Crystal & Space group & Case & Functional & off-diagonal contribution to lattice thermal conductivity in percent \\
\hline
CaAl2SiS6 & P1, triclinic & T/K = 300 & ML-r2SCAN & 15.7 \\
Bi2MgHfO6 & P2_1/c, monoclinic & T/K = 300 & ML-r2SCAN & 28.6 \\
InAlCO & R-3m, rhombohedral & T/K = 300 & ML-r2SCAN & 1.0 \\
CrSbS & P213 & at 300 K & ML-r2SCAN & 0.6 \\
Ca5Ag2O12 & Pmn2_1, orthorhombic & T/K = 300 & ML-r2SCAN+U & 16.1 \\
CaTi2O2(PO4)2 & P21/c & at 300 K & ML-r2SCAN & 19.9 \\
Cu2FeAlO5 & Pna2_1, orthorhombic & T/K = 300 & ML-r2SCAN+U & 7.5 \\
BaAgP & P6_3/mmc, hexagonal & T/K = 300 & ML-r2SCAN & 1.7 \\